Neural-network predictions for known or invented materials (not simulated directly).

- MgW2MoN6 (P63/mmc): ML-DFT (r2SCAN) shear elastic modulus 199 GPa